# Estimates from a network trained on simulations for possibly hypothetical materials (not first-principles results)

* tetragonal HgCdTe2(100) [zincblende (110)] on a tetragonal CuInS2(101) substrate: ML-r2SCAN+rVV10 (remark: this method failed a lab check) ideal work of separation (W_sep) 0.5 J m-2
* cubic RbF(100) on an orthorhombic InBr(110) substrate: ML-r2SCAN+rVV10 (remark: this method failed a lab check) ideal work of separation (W_sep) 0.3 J m-2